Estimated by a model fitted to DFT

With surrogate r2SCAN+rVV10, we obtain for a TmTl (110)/TiSi₂ (021) (Cmcm) stack a work of separation of 2.23 J/m².

With surrogate r2SCAN+rVV10, we obtain for In(101) on AlN(11−20) (wurtzite structure) (remark: this method failed its lab check) a work of separation of 1.1 J/m².